Estimated by a model fitted to DFT

Calculations on P63/mcm Zr5Al3C(10-10) on I4/mmm K2HgO2(001) with ML-predicted r2SCAN+rVV10 (remark: this method failed a lab check: work of separation) yield a work of separation of 0.5 J/m2.

Calculations on cubic SrHg (100) with a CsCl-type NdHg (110) overlayer with ML-predicted r2SCAN+rVV10 yield a work of separation of 1.5 J/m2.

Calculations on In (101)/MgAl<sub>2</sub>O<sub>4</sub> (001) (spinel structure) with ML-predicted r2SCAN+rVV10 (remark: this method failed a lab check: a work of adhesion's change between two substrates) yield a work of separation of 0.4 J/m2.

Calculations on cubic ZrRu (100) with a cubic TaC (100) overlayer with ML-predicted r2SCAN+rVV10 yield a work of separation of 5.1 J/m2.

With ML-predicted r2SCAN+rVV10, we obtain for Ta (110)/ZrSi<sub>2</sub> (001) (C49 structure) (remark: this method has passed no lab check, and failed one on pairs that react) a work of separation of 3.7 J/m2.

Calculations on P63/mcm Ti5Si3(10-10) on Cmc21 K2S3(100) with ML-predicted r2SCAN+rVV10 (remark: this method failed a lab check: work of separation) yield a work of separation of 3 J/m2.

With ML-predicted r2SCAN+rVV10, we obtain for Fm-3m Ni(111) on Fm-3m Cu(110) a work of separation of 3.3 J/m2.

With ML-predicted r2SCAN+rVV10, we obtain for Heusler Co<sub>2</sub>FeGa (100) with a hexagonal Ru<sub>2</sub>B<sub>3</sub> (10-12) overlayer a work of separation of 4.7 J/m2.

Calculations on tetragonal CuAl<sub>2</sub> (211) with a bcc W (100) overlayer with ML-predicted r2SCAN+rVV10 yield a work of separation of 4.5 J/m2.

With ML-predicted r2SCAN+rVV10, we obtain for Nb (110)/WB (112) (α-MoB structure) (remark: this method has passed no lab check, and failed one on pairs that react) a work of separation of 4.8 J/m2.

With ML-predicted r2SCAN+rVV10, we obtain for rhombohedral Bi (01-12) with a bcc Mo (110) overlayer a work of separation of 2.7 J/m2.

With ML-predicted r2SCAN+rVV10, we obtain for orthorhombic Sr<sub>3</sub>GeO (100) with a tetragonal InGaP<sub>2</sub> (100) [zincblende (110)] overlayer a work of separation of 1.3 J/m2.

Calculations on Ga(010) on WB(112) (α-MoB structure) with ML-predicted r2SCAN+rVV10 (remark: this method has passed no lab check, and failed one on pairs that react) yield a work of separation of 2.5 J/m2.

Calculations on fcc Co (100) with an orthorhombic YSi (010) overlayer with ML-predicted r2SCAN+rVV10 yield a work of separation of 2.3 J/m2.

Calculations on zinc-blende AlSb (110) with a cuprite Cu<sub>2</sub>O (110) overlayer with ML-predicted r2SCAN+rVV10 yield a work of separation of 1.6 J/m2.

Calculations on cubic HfRu (110) with a MoSi2-type TaNi<sub>2</sub> (110) overlayer with ML-predicted r2SCAN+rVV10 yield a work of separation of 4.7 J/m2.

Calculations on tetragonal SrS<sub>2</sub> (112) with an orthorhombic ThS<sub>2</sub> (100) overlayer with ML-predicted r2SCAN+rVV10 yield a work of separation of 0.5 J/m2.

Calculations on P213 RhSi(100) on I4/mcm Hf2Si(211) with ML-predicted r2SCAN+rVV10 yield a work of separation of 3.6 J/m2.

With ML-predicted r2SCAN+rVV10, we obtain for hexagonal PdTe (10-10) with a tetragonal Co<sub>2</sub>B (101) overlayer a work of separation of 2 J/m2.

Calculations on cubic InSb (100) with an antiperovskite Ti<sub>3</sub>AlN (100) overlayer with ML-predicted r2SCAN+rVV10 (remark: this method failed a lab check: work of separation) yield a work of separation of 1.7 J/m2.

Calculations on cubic Ir (110) with a tetragonal SrGa<sub>4</sub> (112) overlayer with ML-predicted r2SCAN+rVV10 yield a work of separation of 3.8 J/m2.

Calculations on tetragonal Bi<sub>2</sub>O<sub>2</sub>Se (101) with an orthorhombic YGe (010) overlayer with ML-predicted r2SCAN+rVV10 (remark: this method failed a lab check: work of separation) yield a work of separation of 1.3 J/m2.

With ML-predicted r2SCAN+rVV10, we obtain for Fm-3m CaO(100) on P-4m2 Si3Ge(110) [diamond structure (100)] a work of separation of 1.2 J/m2.

With ML-predicted r2SCAN+rVV10, we obtain for Sc (0001)/B-ended VB<sub>2</sub> (0001) (aluminium diboride structure) (remark: this method has passed no lab check, and failed one on pairs that react) a work of separation of 5.8 J/m2.